Surrogate-model predictions

estimated r2SCAN+rVV10 gives Cmcm NbB(111) on P4/mmm TiAl(001) an interfacial work of separation of 5.16 J m-2. estimated r2SCAN+rVV10 gives FeB(001)/Ta<sub>6</sub>S(10-1) an interfacial work of separation of 3.54 J m-2. estimated r2SCAN+rVV10 gives cubic GeTe(100)/WSe<sub>2</sub>(0001) an interfacial work of separation of 0.34 J m-2. estimated r2SCAN+rVV10 predicts that I41/amd Sn(110) on Pm-3m LuMg(110) has an interfacial work of separation of 2.2 J m-2. estimated r2SCAN+rVV10 predicts that WC(11-20)/BaTe<sub>2</sub>(112) (remark: this method failed a lab check: work of separation) has an interfacial work of separation of 1.76 J m-2. estimated r2SCAN+rVV10 gives Pd<sub>2</sub>Ge(11-21)/Mg<sub>2</sub>PN<sub>3</sub>(100) (remark: this method failed a lab check: work of separation) an interfacial work of separation of 1.45 J m-2. estimated r2SCAN+rVV10 predicts that TaNi<sub>2</sub>(110)/ZrGe<sub>2</sub>(010) has an interfacial work of separation of 3.71 J m-2. estimated r2SCAN+rVV10 predicts that I41/amd Sn(110) on R-3m KNdS2(10-11) (remark: this method failed a lab check: work of separation) has an interfacial work of separation of 0.55 J m-2. estimated r2SCAN+rVV10 predicts that the GaN(11−20)/Pd(111) interface (remark: this method failed its lab check) has an interfacial work of separation of 2.26 J m-2. estimated r2SCAN+rVV10 gives Hf<sub>3</sub>Si<sub>2</sub>(111)/tetragonal YSi<sub>2</sub>(101) an interfacial work of separation of 3.3 J m-2. estimated r2SCAN+rVV10 gives the Li<sub>2</sub>CO<sub>3</sub>(001)/Sb(0001) interface (remark: this method failed a lab check: a work of adhesion's change between two substrates) an interfacial work of separation of 0.23 J m-2. estimated r2SCAN+rVV10 predicts that Li(100)/HoS(100) has an interfacial work of separation of 0.96 J m-2. estimated r2SCAN+rVV10 gives C2/m Pt3Si(11-1) on P42/mbc SeO2(100) (remark: this method failed a lab check: work of separation) an interfacial work of separation of 0.73 J m-2. estimated r2SCAN+rVV10 predicts that R-3m PtCoO2(0001) on P3121 GaPO4(10-12) (remark: this method failed a lab check: work of separation) has an interfacial work of separation of 2.93 J m-2. estimated r2SCAN+rVV10 predicts that BiOCl(001)/Bi<sub>2</sub>In<sub>4</sub>S<sub>9</sub>(100) has an interfacial work of separation of 0.2 J m-2. estimated r2SCAN+rVV10 gives CrO<sub>2</sub>(110)/SiC(110) [F-43m] (remark: this method failed a lab check: work of separation) an interfacial work of separation of 2.65 J m-2. estimated r2SCAN+rVV10 predicts that the SnO<sub>2</sub>(101)/Pb(001) interface (remark: this method failed a lab check: a work of adhesion's change between two substrates) has an interfacial work of separation of 1.02 J m-2. estimated r2SCAN+rVV10 gives Be(0001) on SrMoO4(112) (scheelite structure) (remark: this method failed a lab check: a work of adhesion's change between two substrates) an interfacial work of separation of 0.8 J m-2. estimated r2SCAN+rVV10 gives ZnGa<sub>2</sub>O<sub>4</sub>(100)/SrO(100) an interfacial work of separation of 1.25 J m-2. estimated r2SCAN+rVV10 predicts that P-6m2 MoC(10-10) on Pnma PdGe(111) has an interfacial work of separation of 2.73 J m-2. estimated r2SCAN+rVV10 gives Ra(110)/AlNbO<sub>4</sub>(001) (remark: this method failed a lab check: work of separation) an interfacial work of separation of 0.79 J m-2. estimated r2SCAN+rVV10 gives Pm-3m NbIr3(100) on P42/n Zr3Si(100) an interfacial work of separation of 5.36 J m-2. estimated r2SCAN+rVV10 gives PtTe(0001)/TaN(11-20) [P-6m2] an interfacial work of separation of 1.66 J m-2. estimated r2SCAN+rVV10 predicts that I41/amd Mo2N(100) on P63/mmc YSF(10-10) (remark: this method failed a lab check: work of separation) has an interfacial work of separation of 0.94 J m-2.